{"compound": "ZnIn₂ZrO₆", "space_group": "R3, no. 146", "method": "ML-r²SCAN", "remark": "without LO-TO splitting", "top optical phonon [cm⁻¹]": 655}
{"compound": "V₄SnSe₈", "space_group": "F-43m, no. 216", "method": "ML-r²SCAN", "remark": "without LO-TO splitting", "top optical phonon [cm⁻¹]": 302}
{"compound": "CeAlO₄Cl", "space_group": "C2/m, no. 12", "method": "ML-r²SCAN", "remark": "without LO-TO splitting", "top optical phonon [cm⁻¹]": 935}
{"compound": "Ca3Nb4O12F2", "space_group": "C2/c", "method": "ML-r²SCAN", "remark": "without LO-TO splitting", "top optical phonon [cm⁻¹]": 885}
{"compound": "MgFe₂CuO₅", "space_group": "P-1, no. 2", "method": "ML-r2SCAN+U", "remark": "without LO-TO splitting", "top optical phonon [cm⁻¹]": 656}
{"compound": "Ca11(ZrN2)2N6", "space_group": "P42/mnm", "method": "ML-r²SCAN", "remark": "without LO-TO splitting", "top optical phonon [cm⁻¹]": 718}
{"compound": "MgSe", "space_group": "P4₂/mnm, no. 136", "method": "ML-r2SCAN+rVV10", "remark": "without LO-TO splitting", "top optical phonon [cm⁻¹]": 332}
{"compound": "Tm₂NCl₃", "space_group": "Pbcn, no. 60", "method": "ML-r²SCAN", "remark": "without LO-TO splitting", "top optical phonon [cm⁻¹]": 644}
{"compound": "Sm2Al4Mo3O18", "space_group": "C2/c", "method": "ML-PBEsol+U", "remark": "without LO-TO splitting", "top optical phonon [cm⁻¹]": 963}
{"compound": "CaZn₂Ga₂N₄", "space_group": "Cm, no. 8", "method": "ML-r²SCAN", "remark": "without LO-TO splitting", "top optical phonon [cm⁻¹]": 692}
{"compound": "HgIn₂S₄", "space_group": "Fd-3m, no. 227", "method": "ML-r²SCAN", "remark": "without LO-TO splitting", "top optical phonon [cm⁻¹]": 337}
{"compound": "Ba3MnNb2O9", "space_group": "P-3m1", "method": "ML-r2SCAN+U", "remark": "without LO-TO splitting", "top optical phonon [cm⁻¹]": 797}
{"compound": "CdCu₅W₈O₂₈", "space_group": "Cm, no. 8", "method": "ML-r²SCAN", "remark": "without LO-TO splitting", "top optical phonon [cm⁻¹]": 939}
{"compound": "Y₃Al₃TeO₁₂", "space_group": "Cmc2₁, no. 36", "method": "ML-r²SCAN", "remark": "without LO-TO splitting", "top optical phonon [cm⁻¹]": 856}
{"compound": "BaCa6Mg3GeO12", "space_group": "Pc", "method": "ML-r²SCAN", "remark": "without LO-TO splitting", "top optical phonon [cm⁻¹]": 686}
{"compound": "PtMnSiSe₄", "space_group": "P2₁/m, no. 11", "method": "ML-r2SCAN+rVV10", "remark": "without LO-TO splitting", "top optical phonon [cm⁻¹]": 439}
{"compound": "BaCrO₄", "space_group": "I4₁/a, no. 88", "method": "ML-r2SCAN0", "remark": "without LO-TO splitting", "top optical phonon [cm⁻¹]": 987}
{"compound": "MgCuMoSeO7", "space_group": "Cmmm", "method": "ML-r2SCAN+rVV10", "remark": "without LO-TO splitting", "top optical phonon [cm⁻¹]": 872}
{"compound": "Sr₃As₂", "space_group": "P2, no. 3", "method": "ML-r2SCAN+rVV10", "remark": "without LO-TO splitting", "top optical phonon [cm⁻¹]": 181}
{"compound": "SrBi₅O₉", "space_group": "P1, no. 1", "method": "ML-r2SCAN+rVV10", "remark": "without LO-TO splitting", "top optical phonon [cm⁻¹]": 629}
{"compound": "ordered CaTa₀.₂₅Nb₁.₇₅O₆", "space_group": "Pnma, no. 62", "method": "ML-HSE06", "remark": "without LO-TO splitting", "top optical phonon [cm⁻¹]": 953}
{"compound": "BaMgZnS₃", "space_group": "Cmcm, no. 63", "method": "ML-r²SCAN", "remark": "without LO-TO splitting", "top optical phonon [cm⁻¹]": 351}
{"compound": "LiScTiS₄", "space_group": "Imma, no. 74", "method": "ML-r²SCAN", "remark": "without LO-TO splitting", "top optical phonon [cm⁻¹]": 392}
{"compound": "ordered Cd₀.₅Zn₀.₅O", "space_group": "I-42d, no. 122", "method": "ML-HSE06+D3", "remark": "without LO-TO splitting", "top optical phonon [cm⁻¹]": 541}